# Neural-network predictions for materials that may not exist (not first-principles results)

Task: estimate the ML-r2SCAN+rVV10 with HSE06 band edges result for Cu(111)/1L PbI$_{2}$ (remark: this method failed a lab check).
Answer: n-type SBH -0.14 eV